Estimates, from a fitted model

HBr₃O₈ (P2₁/c, #14) shows an ML-estimated band gap energy of around 4.9 eV. Cu₂PtBr₆ shows an ML-estimated band gap energy of around 1.5 eV. SrBi0.95Y0.05ClO2 shows an ML-estimated band gap energy of around 3.7 eV. RuI₄ (Pa-3, #205) shows an ML-estimated band gap energy of around 1.2 eV. AuBrO shows an ML-estimated band gap energy of around 1.3 eV. Cu0.002Ag0.008Bi2SeS2 shows an ML-estimated band gap energy of around 0.49 eV. Sr₂CrSe₁.₈S₁.₂FeAs shows an ML-estimated band gap energy of around 0.60 eV. FeAu2S1.95Se0.05 shows an ML-estimated band gap energy of around 0.36 eV.